{"compound": "rhombohedral As2 Be1 In2 Te2 Zn1", "space_group": "R3m, no. 160", "method": "ML-r²SCAN", "electronic permittivity": 9.6}
{"compound": "film of orthorhombic Ag2O3 (010) on cubic BaS (100)", "method": "ML-r²SCAN+rVV10 with HSE06 band edges", "valence offset (film less substrate) [eV]": -0.61}